Machine-learning estimates, not calculations

compound & space group & case & theory & result \\
\hline
orthorhombic HfO$_{2}$ & Pca2$_{1}$ & vacancy-assisted diffusion of substitutional P on O sites, polar orthorhombic, 1- charge state & ML-estimated hybrid DFT (HSE06) & migration barrier 3.03 eV \\
GaN & - & Sc$_{\mathrm{Ga}}$–Se$_{\mathrm{N}}$ center & ML-predicted hybrid DFT (HSE06) & binding energy E$_{b}$ (positive = bound) for Fermi level at the valence band maximum -0.03 eV \\